Properties predicted by machine learning for possibly hypothetical materials (not simulated directly)

Crystal & Space group & Functional & Compression modulus [GPa] \\
\hline
HfVRu₂ & Fm3̄m & ML-DFT (r2SCAN) & 225 \\